Rough figures, taken from calculations and perturbed at random

compound & system & functional & remark & trap level E$_t$ − E$_v$ (-/+) [eV] \\
\hline
monoclinic hafnium(IV) oxide & Sr–C defect pair ($\mathrm{Sr_{Hf}}$–$\mathrm{C_{O}}$) & approximate HSE06 & the host may rearrange around C_O–Sr_Hf(+1) & 2.89 \\